- Bi2AlHf4 (I4/mcm): ML-DFT (r2SCAN) shear modulus of elasticity 51 GPa
- Nb2C (Pnnm): ML-DFT (r2SCAN) shear modulus of elasticity 127 GPa
- W12Ag5Cu5NbPu (P1): ML-DFT (r2SCAN) shear modulus of elasticity 71 GPa
- RhGaNb3Ta4Y2 (P-4m2): ML-DFT (r2SCAN) shear modulus of elasticity 42.8 GPa
- In3C2 (P21/m): ML-r2SCAN+rVV10 shear modulus of elasticity 31.0 GPa
- Y8Hf8Ti2C13 (C2/m): ML-DFT (r2SCAN) shear modulus of elasticity 82 GPa
- Y2Ga3Si (Pmm2): ML-DFT (r2SCAN) shear modulus of elasticity 64 GPa
- La2Rh3IrGa4 (P-4m2): ML-DFT (r2SCAN) shear modulus of elasticity 38.8 GPa
- Sc2CdS4 (P2/m): ML-DFT (r2SCAN) shear modulus of elasticity 33.3 GPa
- Co12Mn8Er3Si2B6 (P1): ML-DFT (r2SCAN) shear modulus of elasticity 107 GPa
- Ag3SrAs2 (C2/m): ML-DFT (r2SCAN) shear modulus of elasticity 23.0 GPa
- NaCsSbAsP4 (I-4): ML-r2SCAN+rVV10 shear modulus of elasticity 10.3 GPa
- VCs3OF5 (I4mm): ML-DFT (r2SCAN) shear modulus of elasticity 12.3 GPa
- MnZnCa6O8 (P-1): ML-r2SCAN+U shear modulus of elasticity 73 GPa
- FeSc12Li3O16 (Im-3m): ML-r2SCAN+U shear modulus of elasticity 107 GPa
- Pt3RuNa4Ge4 (P-4m2): ML-DFT (r2SCAN) shear modulus of elasticity 34.0 GPa
- PuNiSrO6 (C2/c): ML-r2SCAN+U shear modulus of elasticity 39.8 GPa
- Al3SrBa2Si6 (Cmcm): ML-DFT (r2SCAN) shear modulus of elasticity 36.4 GPa
- Zn4Sb2O9 (P-3c1): ML-DFT (r2SCAN) shear modulus of elasticity 60 GPa
- Au3Ni2LaSb4 (Cm): ML-DFT (PBEsol) shear modulus of elasticity 26.0 GPa
- Pt10Pd3V3Se20 (P-6c2): ML-DFT-LDA shear modulus of elasticity 32.4 GPa
- MnLiC2 (I-42d): ML-DFT (r2SCAN) shear modulus of elasticity 54 GPa
- Sn4Ag4Te3S3 (P3): ML-r2SCAN+rVV10 shear modulus of elasticity 12.5 GPa
- Hf5BaAs6 (C2/m): ML-r2SCAN+rVV10 shear modulus of elasticity 60 GPa